Estimates, from a fitted model

Columns: ML-estimated volume per atom [Å³]; ML-estimated Debye temperature [K]; ML-estimated bulk modulus B [GPa]; ML-estimated formation enthalpy [eV/atom]
Ge₂Bi₆RhO₉ = 16.43 240 68 -1.20
Li2Zn2Si2O7 = 11.03 530 80 -2.62
Pd₂.₄Pt₅.₆In₅ = 17.48 240 156 -0.56
Nb₃KO₉F₂ = 14.26 380 74 -2.62
PtAl₂B₂O₆F₂ = 10.31 580 137 -2.75
AlH₆Br₃O₃ = 15.40 220 14.6 -1.28
NiH6Br2N2 = 12.19 270 22.3 -0.53
ZnErSi = 19.20 350 89 -0.66
Ho2Zr2Se7 = 24.5 240 60 -1.76
LuP₄H₄NO₈F₈ = 12.97 270 19.2 -2.40
YbBr = 30.3 170 29.0 -1.80
Mo₂PdEuO₈ = 14.64 310 82 -2.14
Rh₇Y₄As₆ = 17.00 330 144 -1.05
AgV₂CsO₆ = 16.90 240 35.7 -2.09
CaAsSe₃ = 25.7 210 35.8 -0.93
Ce3NiC = 23.2 190 56 -0.38
Sr1.05Pr0.95MgIrO6 = 12.40 410 147 -2.55
KV2AgO4F4 = 13.75 290 44.2 -2.40
CdFe₂P₂O₁₀ = 11.96 460 88 -2.04
Sn₅Sr₆N = 31.8 210 39.5 -0.71
HSrFO (space group #62) = 13.36 340 45.6 -2.81
Lu₂SiIr₃ = 16.67 280 204 -0.93
Au₅Eu₆Br₇ = 28.1 150 38.2 -1.65
KMgSO₄F = 13.15 460 50 -2.50